Pb(111) on C-ended MoC(0001) (tungsten carbide structure)
functional: ML-r2SCAN+rVV10
remark: this method failed a lab check
work of separation: 2.30 J m-2

AgMg(110) on a ZrSiO4(100) substrate
functional: ML-r2SCAN+rVV10
remark: this method failed a lab check
work of separation: 0.98 J m-2

Ru(0001) on a LiYF4(112) substrate
functional: ML-r2SCAN+rVV10
remark: this method failed a lab check
work of separation: 0.62 J m-2

Ru(0001) on OsB2(210) (ruthenium diboride structure)
functional: ML-r2SCAN+rVV10
remark: this method failed a lab check
work of separation: 4.19 J m-2

Ti(0001) on Ta2O5(111) (B-type pentoxide structure)
functional: ML-r2SCAN+rVV10
remark: this method failed a lab check
work of separation: 3.23 J m-2

AgMg(110) on ZrO2(001) (tetragonal zirconia structure)
functional: ML-r2SCAN+rVV10
remark: this method failed a lab check
work of separation: 1.14 J m-2

Na(110) on Mo-ended SrMoO3(001) (cubic perovskite structure)
functional: ML-r2SCAN+rVV10
remark: this method failed a lab check
work of separation: 1.26 J m-2

RuAl(110) on ThO2(110) (fluorite structure)
functional: ML-r2SCAN+rVV10
remark: this method failed a lab check
work of separation: 1.25 J m-2

CuAu(101) on a B-terminated ReB2(0001) substrate
functional: ML-r2SCAN+rVV10
remark: this method failed a lab check
work of separation: 2.07 J m-2

Os(0001) on a Ta-terminated Ta2AlC(0001) substrate
functional: ML-r2SCAN+rVV10
remark: this method failed a lab check
work of separation: 6.36 J m-2

CoAl(110) on a Si2N2O(010) substrate
functional: ML-r2SCAN+rVV10
remark: this method failed a lab check
work of separation: 2.19 J m-2

TiAl(101) on an InTaO4(010) substrate
functional: ML-r2SCAN+rVV10
remark: this method failed a lab check
work of separation: 2.40 J m-2

Hf(0001) on a HfGeO4(001) substrate
functional: ML-r2SCAN+rVV10
remark: this method failed a lab check
work of separation: 3.23 J m-2

Pb(111) on OsB2(110) (ruthenium diboride structure)
functional: ML-r2SCAN+rVV10
remark: this method failed a lab check
work of separation: 1.56 J m-2

Ce(111) on LaScO3(010) (orthorhombic perovskite structure)
functional: ML-r2SCAN+rVV10
remark: this method failed a lab check
work of separation: 2.13 J m-2

Y(0001) on WO3(−101) (monoclinic tungsten trioxide structure)
functional: ML-r2SCAN+rVV10
remark: this method failed a lab check
work of separation: 4.00 J m-2